Rough figures, taken from calculations and perturbed at random

Task: estimate the approximate HSE06 result for a complex of substitutional Au on the Si sublattice and substitutional P on the Si sublattice in diamond cubic Si.
Answer: binding energy (positive if they attract) (between neutral defects) 1.63 eV

Task: estimate the approximate HSE06 result for the nearest-neighbour configuration of a single H interstitial and Ti on the Hf sublattice in monoclinic HfO2 (space group P21/c).
Answer: fixed-charge binding energy for Ti_Hf(-1) + H_i(+1) → Ti_Hf–H_i(0) 0.6 eV